Estimates, from a fitted model

# ML-estimated band gap [eV]; ML-estimated volume per atom [Å^3]; ML-estimated formation enthalpy [eV/atom]; ML-estimated compression modulus [GPa]; ML-estimated elastic modulus [gigapascals]
N0.2Li1.8SnO3 4.08, 10.0, -2.02, 110, 153
Sr6Zn4GeSb5P3 0.67, 28, -0.81, 48, 66
K5NaLu0.4Y1.6S6O24 7.18, 14.9, -2.25, 33, 44.8
Na1.92Y0.08S5 2.37, 24, -0.66, 18, 23.2
F-43m C0.77Ga0.23N 4.88, 15.7, 0.33, 36, 30.5
Ca3FeCu2Se2O4 1.10, 14.9, -1.98, 90, 108
Co(BS2)2 2.01, 15.0, -0.59, 80, 122
BaSrCuSO6 2.76, 13.9, -2.34, 68, 85
RbSm0.97Dy0.03GeSe4 2.18, 30, -1.31, 23, 32.4
Cs4Li2V4CrO16 2.33, 17.6, -2.39, 32, 37.7
AsLi0.82Na0.18Se2 1.40, 23, -0.63, 26, 35.5
GeCSCl2 3.77, 25, -0.41, 10, 15.2
CuAl0.35Ga0.65Te2 1.48, 27, -0.40, 52, 64
BaNd2Te5O14 3.61, 16.3, -2.04, 51, 69
AgHoSe2 1.80, 25, -1.36, 56, 62
AlB14Ir 1.99, 7.8, -0.13, 230, 384
KBi3Te5 0.20, 35, -0.36, 29, 39.2
GdGa0.5Al0.5O3 6.19, 11.0, -3.39, 180, 239
Sr3MgTa2O9 4.49, 12.8, -3.34, 150, 218
Zn0.92Hg0.08Se 2.10, 23, -0.80, 62, 72
Tl2TiF2(SeO3)2 3.21, 16.2, -1.70, 35, 45.5
V2Te1.8Si0.2O9 2.28, 13.2, -1.87, 52, 85
Li3NdSb2 0.53, 22, -0.91, 45, 77
La3S6Al 2.84, 24, -2.21, 69, 77
LiGe3P3 1.91, 21, -0.27, 42, 68
DyTa0.97Sb0.03O4 5.00, 12.4, -3.54, 170, 192
P3112 DyAl3F12 11.19, 12.8, -4.02, 73, 121
Ba0.37Eu0.001Cl1.629I 2.32, 35, -1.19, 12, 13.9
KCaH3 5.06, 17.3, -0.49, 26, 46.6
STeY 1.22, 26, -1.72, 61, 72
Y1.7Fe0.3O3 3.08, 13.6, -3.57, 160, 176
Rb0.5K1.5PdC2 2.66, 25, -0.05, 32, 37.9